Approximate values from a learned model for materials that may not exist (not simulated directly):

ML-HSE06 with spin–orbit coupling run on In₀.₅Al₀.₅As₀.₉₃₇₅P₀.₀₆₂₅/Ge interface, coherently strained to (001)-oriented InP (remark: this method failed a lab check) finished: hole barrier from the first layer into the second = -0.95 eV
ML-HSE06 with spin–orbit coupling run on InGaAs (In content 25%)/In₀.₂₅Al₀.₂₅Ga₀.₅As interface, coherently strained to (001)-oriented GaAs (remark: this method failed a lab check) finished: hole barrier from the first layer into the second = 0.14 eV
ML-HSE06 with spin–orbit coupling run on Si0.46875Ge0.5Sn0.03125/GaAs on GaAs(001) (remark: this method failed a lab check) finished: hole barrier from the first layer into the second = 0.25 eV
ML-HSE06 with spin–orbit coupling run on InAs/Zn0.625Cd0.375Se on In0.75Al0.25As(001) (remark: this method failed a lab check) finished: hole barrier from the first layer into the second = 0.78 eV